Machine-learning estimates for possibly hypothetical materials.

| crystal | symmetry | method | A_U |
|---|---|---|---|
| LaCo2Ga | Fddd | ML-r²SCAN | 2.34 |
| tetragonal Sr5F2Bi | I4/mcm, tetragonal | ML-r²SCAN | 0.209 |
| trigonal NaMn3S6 | P-3m1, trigonal | ML-r2SCAN+rVV10 | 2.79 |
| tetragonal SrLa2Co2 | P4/mbm, tetragonal | ML-r²SCAN | 0.46 |
| tetragonal La2Ni3RuP4 | P-4m2, tetragonal | ML-r²SCAN | 0.167 |
| orthorhombic MgZn2Co6CuRu5 | F222, orthorhombic | ML-r²SCAN | 1.04 |
| orthorhombic TaIrS4 | Pmn2_1, orthorhombic | ML-r2SCAN+rVV10 | 9.6 |
| tetragonal Pd5CuAs | P4/mmm, tetragonal | ML-r²SCAN | 0.78 |